Surrogate-model predictions

compound	space group	case	functional	result
monoclinic HfO2	P21/c	C on O's site next to interstitial vanadium (V, which isn't a vacancy)	ML-estimated HSE06 hybrid DFT	E$_{bind}$ (($\mathrm{C_{O}}$-$\mathrm{vanadium_{i}}$)$^{6+}$ formed from $\mathrm{C_{O}}^{4+}$ + $\mathrm{vanadium_{i}}^{2+}$, energy released on pairing) -1.11 eV
zinc-blende SiGe	F-43m	complex of the C_Si substitutional defect and N on the Si sublattice at nearest-neighbour separation, an ordered alloy	ML-estimated HSE06	binding energy of the 0 complex 0.17 eV
HfZrO4	Pc	nearest-neighbor pair of substitutional Te on the O sublattice and Te in place of one O atom, an ordered alloy	ML-HSE06	binding energy for E_F pinned at mid-gap 0.73 eV
alpha-Al2O3	R-3c	complex of interstitial O and a single Fe atom replacing Al at nearest-neighbour separation	ML-predicted HSE06	complex binding energy with E_F at the valence band's top -0.64 eV
β-Ga2O3	-	P_Ga substitutional defect as a nearest neighbour of the Y_Ga substitutional defect	ML-estimated HSE06	Fermi-level-dependent binding energy at mid-gap 0.22 eV
wurtzite ZnO	-	Cl on O's site next to interstitial Cr	ML-HSE06	defect-pair binding energy for Cl_O(+1) + Cr_i(+2) → Cl_O–Cr_i(+3) -1.21 eV
wurtzite GaN	-	single Ga vacancy adjacent to a single Cl atom replacing N	ML-estimated HSE06	equilibrium binding energy at the conduction band's bottom 4.41 eV
rutile SnO2	-	Si on Sn's site next to interstitial Ni	surrogate HSE06	binding energy (positive if they attract) (Si_Sn(0) + Ni_i(+2) → Si_Sn–Ni_i(+2)) 0.84 eV
2H-WSe2	P63/mmc	Sc substituting for W paired with interstitial Li	surrogate HSE06	binding energy (positive if they attract) (Fermi level at the valence band's top) 0.38 eV
bulk hexagonal BN	-	nearest-neighbor pair of an O atom at an interstitial site and Li at a B site	ML-HSE06	binding energy of the pair in charge state +1 2.63 eV
3C-SiC	-	first-neighbour pair formed by substitutional Bi on the C site and the Ga-on-Si substitution	ML-estimated HSE06	binding energy associated with Bi_C(+1) + Ga_Si(-1) → Bi_C–Ga_Si(0) 0.68 eV
cubic GaAs	-	nearest-neighbour configuration of one O atom in place of a host As atom and Ag occupying one Ga site	surrogate HSE06	complex binding energy for total charge -1 1.51 eV
romarchite (SnO)	-	In_Sn-Ti_Sn pair	ML-estimated HSE06	fixed-charge binding energy (q = -1) -0.01 eV
wurtzite AlN	-	Ge_Al-Mn_Al complex	ML-predicted HSE06	binding energy associated with Ge_Al(+1) + Mn_Al(-1) → Ge_Al–Mn_Al(0) 0.6 eV
β-Si3N4	-	aluminum at a silicon site paired with indium in place of one silicon atom	surrogate HSE06	pair binding energy (Al_Si(0) + In_Si(0) → Al_Si–In_Si(0)) 0.37 eV
c-Si	-	nearest-neighbor pair of a copper atom at an interstitial site and sulfur replacing a silicon atom	ML-estimated HSE06	energy gain upon S_Si(0) + Cu_i(0) → S_Si–Cu_i(0) 1.14 eV